Compound  Symmetry  Case  Method  Result
(0001)-oriented As₃Ba₅ surface  P6₃/mcm, no. 193  -  ML-r2SCAN  energy of oxygen adsorption with the regularized-restored SCAN (r²SCAN) functional -2.10 eV
GaGe2  P-3m1  (10-11) surface  an ML model of the study of adsorption in HSE06+D4 (starting from r2SCAN's structures)  NH₃ adsorption energy (HSE06+D4) -0.87 eV
Ca10ZnGa2Si4  P-43n  (100) surface  an ML model of the study of adsorption in HSE06+D4 (starting from r2SCAN's structures)  ΔE_H* (HSE06+D4) -0.82 eV
(110)-oriented CaGeO₅Zr surface  P1̄, no. 2  -  ML-r2SCAN  energy of hydrogen adsorption with the regularized-restored SCAN (r²SCAN) functional 0.62 eV
Mg4Ta6Mo6Ge2C9  C2/m  (001) surface  an ML model of the study of adsorption in HSE06+D4 (starting from r2SCAN's structures)  ΔE_C* (HSE06+D4) 3.76 eV
(010)-oriented O₁₀Pt₂Sn₃ surface  Cmm2, no. 35  -  ML-RPBE  N adsorption energy (RPBE) 2.21 eV
(101̄2)-oriented AlCuEr surface  P6₃/mmc, no. 194  -  ML-RPBE  S adsorption energy (RPBE) -2.76 eV
(101̄2)-oriented CuPrTl surface  P6₃mc, no. 186  -  ML-RPBE  H adsorption energy (RPBE) -0.60 eV
(0001)-oriented Ga₂Li₁₂Pt₄Si₂Sn₅ surface  R3̄m, no. 166  -  an ML model of the study of adsorption in HSE06+D4 (starting from r2SCAN+rVV10's structures)  CO adsorption energy (HSE06+D4) -0.70 eV
(001)-oriented Ag₂Al₄MoOsZr surface  Pmma, no. 51  -  an ML model of the study of adsorption in HSE06+D4 (starting from r2SCAN's structures)  ΔE_Cl* (HSE06+D4) -1.41 eV
(001)-oriented CaPd₂Zr surface  I4/mmm, no. 139  -  an ML model of the study of adsorption in HSE06 (starting from r2SCAN's structures)  energy of adsorption of CO from the Heyd–Scuseria–Ernzerhof (HSE06) functional -1.40 eV
Rb2GeSe3  P-1  (010) surface  ML-r2SCAN  H₂O adsorption energy using the regularized-restored SCAN (r²SCAN) functional -0.58 eV
(101̄1)-oriented Fe₅Pt surface  P3̄m1, no. 164  -  ML-RPBE  H adsorption energy (RPBE) -0.46 eV
(100)-oriented AuS₂ surface  Pa3̄, no. 205  -  an ML model of the study of adsorption in HSE06 (starting from r2SCAN's structures)  energy of adsorption of CO from the Heyd–Scuseria–Ernzerhof (HSE06) functional -0.21 eV
(0001)-oriented InSb₂Ti₇Tm surface  P6̄, no. 174  -  ML-r2SCAN  energy of oxygen adsorption with the regularized-restored SCAN (r²SCAN) functional -3.88 eV
(021)-oriented AgAmBaSe₃ surface  Cmcm, no. 63  -  an ML model of the study of adsorption in HSE06+D4 (starting from r2SCAN+rVV10's structures)  ΔE_O* (HSE06+D4) 1.34 eV
NbTi  Pm-3m  (100) surface  ML-RPBE  energy of adsorption of CH₃ (GGA-RPBE) 0.06 eV
(100)-oriented Cd₂GeS₃ surface  Cmc2₁, no. 36  -  ML-RPBE  H adsorption energy (RPBE) 1.27 eV
(202̄1)-oriented Hf₂In₂N surface  P6₃/mmc, no. 194  -  an ML model of the study of adsorption in HSE06+D4 (starting from r2SCAN+rVV10's structures)  CO adsorption energy (HSE06+D4) -1.87 eV
(100)-oriented Mg₂NOY₆ surface  Fm3̄m, no. 225  -  ML-RPBE  energy of adsorption of OH (GGA-RPBE) -2.36 eV
(112)-oriented Bi₂S₅SrZn surface  I4/mcm, no. 140  -  ML-RPBE  H adsorption energy (RPBE) 0.46 eV
BeAl4SbAs3Se  Cm  (010) surface  ML-RPBE  N adsorption energy (RPBE) 0.69 eV
(110)-oriented AlCrPd₂ surface  Fm3̄m, no. 225  -  ML-RPBE  H adsorption energy (RPBE) -0.32 eV
Ag2TeSe3  Cc  (010) surface  an ML model of the study of adsorption in HSE06 (starting from r2SCAN's structures)  energy of adsorption of OH from the Heyd–Scuseria–Ernzerhof (HSE06) functional 1.12 eV
(101̄1)-oriented LaS₈Zr₄ surface  R3̄m, no. 166  -  ML-RPBE  C adsorption energy (RPBE) 3.63 eV
(101̄0)-oriented B₃Co₃FeNi₃ surface  P6₃mc, no. 186  -  ML-RPBE  N adsorption energy (RPBE) -0.51 eV
(100)-oriented B₁₀Li₂Sc₃Ta₂ surface  I4/m, no. 87  -  an ML model of the study of adsorption in HSE06+D4 (starting from r2SCAN's structures)  ΔE_S* (HSE06+D4) -3.67 eV
(301)-oriented Pd₈Sn surface  I4/mmm, no. 139  -  ML-RPBE  H adsorption energy (RPBE) -0.43 eV
BaSr6Ag2  C2/m  (100) surface  ML-r2SCAN  energy of hydrogen adsorption with the regularized-restored SCAN (r²SCAN) functional -0.76 eV
(100)-oriented B₂C₂Mg surface  Pnnm, no. 58  -  ML-RPBE  H adsorption energy (RPBE) -0.02 eV
LiAg3Pt2O6  C2/m  (001) surface  an ML model of the study of adsorption in HSE06+D4 (starting from r2SCAN's structures)  ΔE_H* (HSE06+D4) -0.37 eV
V2IrPd  P4/mmm  (102) surface  an ML model of the study of adsorption in HSE06 (starting from r2SCAN's structures)  adsorption energy E_ads of S at the HSE06 level -2.98 eV